Estimated by a model fitted to DFT

I4/mcm Zr<sub>2</sub>Si (101) deposited on Cmcm Hf<sub>3</sub>AlN (001) was studied in surrogate r²SCAN+rVV10, where its work of separation equals 2.9 J/m². C2/m AlNbO4(001) on P42/mnm GeO2(110) was studied in surrogate r²SCAN+rVV10, where its work of separation equals 1.1 J/m². P63/mmc Ru2B3(10-11) on P63/mmc Tc(10-11) was studied in surrogate r²SCAN+rVV10, where its work of separation equals 5.7 J/m². Within surrogate r²SCAN+rVV10, Pm-3m NbIr<sub>3</sub> (111) deposited on Fd-3m LaRu<sub>2</sub> (111) is found to have a work of separation of 3.7 J/m².